| crystal | symmetry | case | method | remark | result |
|---|---|---|---|---|---|
| Pm-3m ScRh3(111) on R-3m MgAl2Se4(0001) | - | - | ML-r2SCAN+rVV10 with HSE06 band edges | this method failed a lab check | n-type SBH 0.20 eV |
| rubidium tin oxide Rb2SnO2 | P-1 | - | ML-r2SCAN+rVV10 | - | predicted energy band gap 1.83 eV |
| La4Si8AgPd6S | P-4m2 | - | ML-DFT (r2SCAN) | - | plasma frequency ω_p 3.99 eV |
| calcium metal | Im-3m | In as a dilute alloying solute | ML-DFT (r2SCAN) | - | ΔH_sol (elemental solute reference) -0.72 eV |
| C8H10O4 | P-1 | - | ML-DFT (r2SCAN) | - | static ε_r 4.07 |
| La6TiCuAg4 intermetallic | P4/mmm | - | ML-DFT (r2SCAN) | - | G-modulus 18.2 GPa |
| amorphous Si17.7La16.6Mg2.6O63 | - | - | ML-DFT (r2SCAN) | a learned potential made the glass | predicted E_g (with band tails) 4.52 eV |
| amorphous Si36.9Y6O5.7N51.4 | - | - | ML-r2SCAN with HSE06's shift | a learned potential made the glass; this method failed a lab check | predicted Tauc optical gap 4.28 eV |
| Ti2Sc2MgHfSb3 | I4/mmm | (001) surface | ML-DFT (r2SCAN) | - | electron work function 3.03 eV |
| ErAu2 on GaP(110) | - | - | ML-DFT (r2SCAN) | - | interface energy E_int 0.52 J/m² |
| barium ytterbium tantalum oxide Ba2YbTaO6 | P2_1/c | (010) surface, from the bulk band edges | ML-DFT (r2SCAN) | - | IP 5.65 eV |
| TaAu2 intermetallic | P4/nmm | - | ML-DFT (r2SCAN) | - | α_V/3 at 300 K 11.2 10⁻⁶/K |
| Lu2TaI4Cl3 | Immm | - | ML-HSE06+D3 | - | predicted energy band gap 1.45 eV |
| monolayer PdSe2 on Ag(111) | - | - | ML-r2SCAN+rVV10 | - | rigid work of separation 0.99 J/m² |
| Zr3Ti2Zn3 | Cmm2 | - | ML-DFT (r2SCAN) | - | ΔH_f -0.18 eV/atom |
| AsSbTeS2 | P2_13 | - | ML-r2SCAN+rVV10 | - | static ε_r 20.9 |
| InGaAs (In fraction 0.5625)–Al0.25Ga0.75As0.25Sb0.75 heterointerface, pseudomorphic on InP(001) | - | - | ML-HSE06 + SOC | this method failed a lab check | valence-band offset (first layer minus the second layer) -0.52 eV |
| MgS–AlAsP (P fraction 0.3125) heterointerface, pseudomorphic on GaAs0.75Sb0.25(001) | - | - | ML-HSE06 + SOC | this method failed a lab check | conduction-band offset (second layer minus the first layer) -0.45 eV |
| Ru(0001)/CeO2(110) interface | - | - | ML-r2SCAN+rVV10 with HSE06 band edges | - | n-type SBH 0.83 eV |
| PdZnSc3Br4F9 | P1 | - | ML-DFT (r2SCAN) | - | predicted energy band gap 1.36 eV |
| HfW3 intermetallic | Immm | - | ML-PBEsol + SOC | - | intrinsic resistivity at 300 K 10.3 μΩ-cm |
| calcium bismuth selenide CaBi2Se4 | R-3m | - | ML-DFT (r2SCAN) | - | predicted energy band gap 1.17 eV |
| ordered CdTe0.25Se0.75 | Pmm2 | (122) surface | ML-r2SCAN+rVV10 | - | surface formation energy 0.46 J/m² |
| Pd5SiBi | Cmcm | - | ML-DFT (LDA) | - | predicted energy band gap 0.00 eV |
| Rb2CuH2F2 | I4/mmm | - | ML-DFT (r2SCAN) | - | hole effective mass 1.19 m0 |
| amorphous Bi13.4Te11.9Al9.7Ge2.2O62.8 | - | - | ML-r2SCAN+rVV10 | a learned potential made the glass | E 54 GPa |
| niobium palladium phosphide NbPdP | P-62m | - | ML-DFT (r2SCAN) | - | ΔH_f -0.78 eV/atom |
| IrTlSc2RbF12 | P312 | - | ML-DFT (r2SCAN) | - | average electron effective mass 37 m0 |
| neodymium tin sulfide Nd2SnS5 | Pbam | - | ML-DFT (r2SCAN) | - | B_0 81 GPa |
| SrSeF6 | P2_1 | - | ML-hybrid DFT (HSE06) | - | predicted energy band gap 6.41 eV |
| copper cadmium barium telluride Cu2CdBaTe4 | I-42m | Cd/Cu site exchange, charge: 0 | ML-r2SCAN+rVV10 | - | formation energy of a close antisite pair 0.03 eV |
| amorphous Si78B12La10 oxynitride with 33% N | - | - | ML-DFT (r2SCAN) | a learned potential made the glass | static relative permittivity 7.10 |